compound  space group  case  functional  specific surface energy [J m-2]
HfTi8  I4/mmm  (110) surface  ML-r2SCAN+rVV10  2.10